Machine-learning estimates, not calculations

{"formula": "NbRh3 (110)/HfW2 (100) interface", "xc": "ML-estimated r2SCAN+rVV10", "work of separation [J/m²]": 5.7}
{"formula": "I41/amd MoB(001) on P42/mmc PtS(100)", "xc": "ML-estimated r2SCAN+rVV10", "remark": "this method failed a lab check: work of separation", "work of separation [J/m²]": 2.2}
{"formula": "NbP (001)/CdAs2 (110) interface", "xc": "ML-estimated r2SCAN+rVV10", "remark": "this method failed a lab check: work of separation", "work of separation [J/m²]": 2.9}
{"formula": "Pm-3m HfRu(110) on Fm-3m ScB12(111)", "xc": "ML-estimated r2SCAN+rVV10", "work of separation [J/m²]": 5.3}
{"formula": "Pm-3m MgPd(110) on Cmcm La3TaO7(001)", "xc": "ML-estimated r2SCAN+rVV10", "remark": "this method failed a lab check: work of separation", "work of separation [J/m²]": 1}
{"formula": "R-3m MgAl2Se4(0001) on Pm-3m SrTiO3(110)", "xc": "ML-estimated r2SCAN+rVV10", "work of separation [J/m²]": 0.2}
{"formula": "In (101)/ZnGa2Te4 (100) interface", "xc": "ML-estimated r2SCAN+rVV10", "remark": "this method failed a lab check: work of separation", "work of separation [J/m²]": 0.6}
{"formula": "Bi3Se4 (0001)/NbAs2 (20-1) interface", "xc": "ML-estimated r2SCAN+rVV10", "work of separation [J/m²]": 0.7}
{"formula": "Fm-3m Na2S(111) on P6322 BaAl2O4(0001)", "xc": "ML-estimated r2SCAN+rVV10", "work of separation [J/m²]": 1.2}
{"formula": "VRh3 (110)/Mo2B (001) interface", "xc": "ML-estimated r2SCAN+rVV10", "work of separation [J/m²]": 5.3}
{"formula": "K (110)/Nb2Se (100) interface", "xc": "ML-estimated r2SCAN+rVV10", "work of separation [J/m²]": 0.7}
{"formula": "Fm-3m Pt(110) on P63/mmc ZrNi3(10-10)", "xc": "ML-estimated r2SCAN+rVV10", "work of separation [J/m²]": 5}